Q: What does ML-r²SCAN + spin-orbit coupling give for FeHgSeF$_{6}$ (space group P312, trigonal)?
A: The valence spin splitting is 2.6 meV.

Q: What does ML-DFT (r2SCAN) give for Ta$_{6}$NiLa (space group Pm-3, cubic)?
A: The log moment slope with log volume is 5.2.

Q: What does ML-r²SCAN+rVV10 give for a neutral tellurium monovacancy (V$_{\mathrm{Te}}$) in MgGaAlTe$_{4}$ (space group I-4, tetragonal) (Te-rich)?
A: The unrelaxed formation energy is 3.6 eV.

Task: estimate the ML-DFT (r2SCAN) result for ordered Sr$_{2}$Ga$_{4.5}$Al$_{6.5}$ (space group P-6m2, hexagonal).
Answer: cohesive energy with spin-orbit coupling 3.3 eV/atom